{"compound": "Ba₂Sr₂Ge₃P₃", "space_group": "Cm", "method": "ML-r2SCAN+rVV10", "bulk resistivity × electron mean free path [×10⁻¹⁶ Ω m²]": 57.3}